Surrogate-model predictions

surrogate HSE06 gives titanium substituting for indium paired with an extra, interstitial manganese atom in ZB InP a E_B (neutral) of 0.46 eV.